Surrogate-model predictions

Task: estimate the ML-r²SCAN+rVV10 result for Fm-3m Rb2O(111) on P-3m1 CaO2H2(0001).
Answer: separation work 0.3 J/m²

Q: What does ML-r²SCAN+rVV10 give for Ho (10-10) (P6<sub>3</sub>/mmc)/Pt (111) (Fm-3m)?
A: The separation work is 5.1 J/m².

Q: What does ML-r²SCAN+rVV10 give for MnPd (001) (P4/mmm)/V<sub>5</sub>Si<sub>3</sub> (100) (I4/mcm)?
A: The separation work is 4.1 J/m².

Task: estimate the ML-r²SCAN+rVV10 result for Pb (110) (Fm-3m)/Pd<sub>2</sub>B (101) (Pnnm).
Answer: separation work 2 J/m²

Q: What does ML-r²SCAN+rVV10 give for Na (110) (Im-3m)/KAs (001) (P2<sub>1</sub>2<sub>1</sub>2<sub>1</sub>) (remark: this method failed a lab check: work of separation)?
A: The separation work is 0.3 J/m².

Task: estimate the ML-r²SCAN+rVV10 result for AlInP<sub>2</sub> (001) (P-4m2) [zincblende (100)]/Rb<sub>2</sub>S (110) (Fm-3m).
Answer: separation work 0.8 J/m²

Task: estimate the ML-r²SCAN+rVV10 result for Ag (001) deposited on thortveitite-type Sc<sub>2</sub>Si<sub>2</sub>O<sub>7</sub> (110) (remark: this method failed a lab check: a work of adhesion's change between two substrates).
Answer: ideal work of separation (W<sub>sep</sub>) 0.6 J/m²

Q: What does ML-r²SCAN+rVV10 give for TiAl(101) on Y2SiO5(−111) (X2 oxyorthosilicate structure) (remark: this method failed a lab check: a work of adhesion's change between two substrates)?
A: The ideal work of separation (W<sub>sep</sub>) is 1.5 J/m².

Task: estimate the ML-r²SCAN+rVV10 result for P-43m Cu3TaS4(100) on P63mc MgTe(11-20).
Answer: separation work 0.6 J/m²

Task: estimate the ML-r²SCAN+rVV10 result for CoPt (001) (P4/mmm)/Hf<sub>2</sub>Ge (101) (I4/mcm).
Answer: separation work 4.3 J/m²

Q: What does ML-r²SCAN+rVV10 give for Ti<sub>2</sub>Se (100) (Pnnm)/V<sub>3</sub>Sb (110) (Pm-3n)?
A: The separation work is 4.3 J/m².

Task: estimate the ML-r²SCAN+rVV10 result for Fm-3m PrH2(111) on F-43m BAs(111)B (remark: this method failed a lab check: work of separation).
Answer: separation work 1.8 J/m²

Task: estimate the ML-r²SCAN+rVV10 result for R-3m PtCoO2(0001) on Cmce BaSiN2(010) (remark: this method failed a lab check: work of separation).
Answer: separation work 2.1 J/m²

Task: estimate the ML-r²SCAN+rVV10 result for Ag<sub>3</sub>Sn (100) (Pmmn)/CaZn<sub>2</sub>P<sub>2</sub> (0001) (P-3m1) (remark: this method failed a lab check: work of separation).
Answer: separation work 0.9 J/m²

Task: estimate the ML-r²SCAN+rVV10 result for Fddd TiGe2(111) on P-6m2 NbN(10-11).
Answer: separation work 2.9 J/m²

Task: estimate the ML-r²SCAN+rVV10 result for Zn (0001) (P6<sub>3</sub>/mmc)/ZrTe<sub>5</sub> (010) (Cmcm).
Answer: separation work 0.3 J/m²